Properties predicted by machine learning for materials that may not exist (not calculations)

According to ML-r2SCAN+rVV10, NbN(100) (Fm-3m) on SiO2(100) (P4_12_12) (remark: this method failed a lab check) has a work of separation W_sep of 2.29 J/m^2.
According to ML-r2SCAN+rVV10, Co(100) (Fm-3m) on Mo2N(001) (I4_1/amd), coincidence cell 2 (remark: this method failed a lab check) has a work of separation W_sep of 3.73 J/m^2.